Estimates from a network trained on simulations for known or invented materials.

GeO2 (P42/mnm), interstitial Ge by ML-HSE06 (remark: further charges may be stable) → charge-state transition level (+1/0) referenced to the VBM 3.8 eV
Ca₃As₄ (Fdd2), Vac_As defect by ML-r²SCAN+rVV10 with HSE06 band edges (remark: further charges may be stable) → charge-state transition level (+1/0) referenced to the VBM 1.0 eV
amorphous Nb₀.₈Pr₀.₂O₂.₃ on 4H-SiC by ML-r²SCAN with hybrid band edges (remark: a learned potential made the glass; this method failed a lab check; 4f levels left out) → conduction band offset (insulator minus the semiconductor) -0.2 eV
amorphous Ba₀.₆Y₀.₄O₁.₀₃N₀.₁₁ on Ge by ML-r²SCAN with hybrid band edges (remark: a learned potential made the glass; this method failed a lab check) → conduction band offset (insulator minus the semiconductor) 1.6 eV
Sc₄ZrB (P6/mmm), (112̄2) face by ML-r2SCAN → E_vac − EF 3.3 eV
Cu₃PSe₂S₂ (Fmm2) by ML-r2SCAN → modulus of rigidity 34 GPa
GaAgGeS₄ (I4̄), N_S defect, in the growth that favours it most by ML-r²SCAN with HSE06 band edges (remark: further charges may be stable) → formation energy for EF in the middle of the band gap 2.5 eV
Be₇NaGe₇PN₁₆ (P1), B_P defect by ML-r²SCAN with HSE06 band edges (remark: further charges may be stable) → charge-state transition level (+1/0) referenced to the VBM 0.5 eV
a-Al₀.₃₉Mg₀.₃₆Ta₀.₁₇Si₀.₀₈O₁.₅₃ by an ML model of a learned potential → density 4.1 g/cm3
AuYOSe (P4/nmm), one oxygen and one yttrium atom with their lattice sites swapped, charge: 0 by ML-r²SCAN+rVV10 → formation energy of a pair of neighbouring anti-site defects 8.6 eV
Fd-3m Pd13Te3(100) on Im-3m Mo(110) by ML-r²SCAN+rVV10 (remark: this method failed a lab check) → ideal work of separation 4.1 J/m^2
Pt(001)/monazite-structured LaPO₄(001) by ML-r²SCAN+rVV10 with HSE06 band edges → n-type barrier height 4.2 eV